Learned estimates of DFT results for known or invented materials (not simulated directly).

[ML-r2SCAN+rVV10] film of CoSn(0001) on ThP(100) (remark: this method failed a lab check): separation work = 2.50 J/m^2
[ML-r2SCAN+rVV10] film of LaS(100) on TiC(100), fit 2 (remark: this method failed a lab check): separation work = 1.43 J/m^2
[ML-r2SCAN+rVV10] film of Pt₂Si(100) on Ga(111) (remark: this method failed a lab check): separation work = 2.48 J/m^2
[ML-r2SCAN+rVV10] I-42d AgAlTe2(103) on I4/mmm XeF2(110) (remark: this method failed a lab check): separation work = 1.24 J/m^2
[ML-r2SCAN+rVV10] Fdd2 PtF4(010) on P43212 ZnP2(001) (remark: this method failed a lab check): separation work = 1.99 J/m^2
[ML-r2SCAN+rVV10] film of CdSnP₂(101) on DyCl₃(010), fit 2 (remark: this method failed a lab check): separation work = 0.17 J/m^2
[ML-r2SCAN+rVV10] Pnma LaRhO3(001) on R-3m BaTiF6(11-20) (remark: this method failed a lab check): separation work = 1.01 J/m^2
[ML-r2SCAN+rVV10] film of V₃S(110) on CoF₂(110) (remark: this method failed a lab check): separation work = 1.53 J/m^2
[ML-r2SCAN+rVV10] film of Mo(110) on CoSi₂(111), fit 3 (remark: this method failed a lab check): separation work = 4.32 J/m^2
[ML-r2SCAN+rVV10] film of AlB2-type YSi₂(10-10) on NbIr₃(100) (remark: this method failed a lab check): separation work = 5.63 J/m^2
[ML-r2SCAN+rVV10] film of Zr₅Te₄(110) on Bi₄Ge₃O₁₂(110) (remark: this method failed a lab check): separation work = 1.36 J/m^2
[ML-r2SCAN+rVV10] film of Bi₂O₂Te(101) on MgCl₂(0001) (remark: this method failed a lab check): separation work = 0.19 J/m^2
[ML-r2SCAN+rVV10] film of Sr₃Sn₂O₇(001) on Mg₂V₂O₇(001) (remark: this method failed a lab check): separation work = 1.31 J/m^2
[ML-r2SCAN+rVV10] film of ScNiSb(100) on Ag₂ZnSnS₄(001) (remark: this method failed a lab check): separation work = 1.67 J/m^2
[ML-r2SCAN+rVV10] film of RbI(110) on Co₂Al₉(001) (remark: this method failed a lab check): separation work = 0.45 J/m^2
[ML-r2SCAN+rVV10] film of YbHg(100) on Sb₂TeSe₂(0001) (remark: this method failed a lab check): separation work = 1.95 J/m^2
[ML-r2SCAN+rVV10] film of TiN(100) on AlSb(100), fit 4 (remark: this method failed a lab check): separation work = 1.05 J/m^2
[ML-r2SCAN+rVV10] Fm-3m Ag(100) on I-42d MgGeAs2(101) (remark: this method failed a lab check): separation work = 1.20 J/m^2
[ML-r2SCAN+rVV10] film of Th(111) on Sc₄C₃(110) (remark: this method failed a lab check): separation work = 2.44 J/m^2
[ML-r2SCAN+rVV10] film of PrSF(001) on ZnO₂H₂(001) (remark: this method failed a lab check): separation work = 1.15 J/m^2
[ML-r2SCAN+rVV10] I41/amd Sn(110) on Pnma CsPbBr3(010) (remark: this method failed a lab check): separation work = 0.40 J/m^2
[ML-r2SCAN+rVV10] film of CoGa(110) on WS₂(0001) (remark: this method failed a lab check): separation work = 0.58 J/m^2
[ML-r2SCAN+rVV10] film of SrTiO₃(110) on bcc W(110) (remark: this method failed a lab check): separation work = 2.27 J/m^2
[ML-r2SCAN+rVV10] R-3m NaInSe2(10-14) on F-43m CuI(100), fit 2 (remark: this method failed a lab check): separation work = 0.46 J/m^2